an ML model of a dielectric-dependent hybrid with spin–orbit coupling predicts that KTaO3/AgNbO3 on K0.5Ag0.5Ta0.75Sb0.25O3(001) (remark: this method failed a lab check) has a conduction band offset ΔEc (positive if lower in KTaO3) of -0.63 eV.
an ML model of a dielectric-dependent hybrid with spin–orbit coupling gives the strontium stannate/BaSn0.25Ti0.75O3 heterojunction, (001) orientation, at the in-plane lattice constant of BaTiO3 (remark: this method failed a lab check) a conduction band offset ΔEc (positive if lower in SrSnO3) of -0.29 eV.